crystal & symmetry & functional & net moment [μB/atom] \\
\hline
Ru5Si3 & P63/mmc & ML-r²SCAN & 0.000 \\
Cs$_{2}$SeO$_{4}$ & #62 & ML-r2SCAN+rVV10 & 0.000 \\
AlSeO$_{4}$F & #91 & ML-r2SCAN+rVV10 & 0.000 \\
Mn$_{8}$SiP$_{2}$ & #147 & ML-r²SCAN & 0.207 \\
LaCoGa$_{6}$ & #123 & ML-r²SCAN & 0.001 \\
Cs$_{2}$KTaSe$_{4}$ & #62 & ML-HSEsol & 0.000 \\
ScTa$_{3}$FeCo$_{8}$Ni$_{3}$ & #6 & ML-r²SCAN & 0.160 \\
Ag2ScBSe4 & I-4 & ML-r²SCAN & 0.000 \\